Calculated results with some random noise added

corundum (Al2O3), Ge in place of one Al atom paired with a N atom occupying an O site | approximate HSE06 | transition level below conduction band (+1/0): 5.75 eV
rock-salt MgO, B at a Mg site next to Sc on the Mg site | approximate HSE06 | +1/0 transition level relative to the CBM (downward): 0.46 eV
monoclinic HfO2, substitutional La on the Hf site in the first coordination shell of substitutional Nb on the Hf site | approximate HSE06 | E_C − ε(+1/0): 5.09 eV
monoclinic ZrO2 [P21/c], nearest-neighbour configuration of a single Sr atom replacing Zr and the H interstitial | approximate HSE06 (remark: the host may rearrange around Sr_Zr–H_i(+1)) | distance of the +1/-1 level below the conduction band: 4.24 eV